Pd4Ni3 (space group C2/m) by ML-r2SCAN -> Fermi-level density of states 0.9 per eV per atom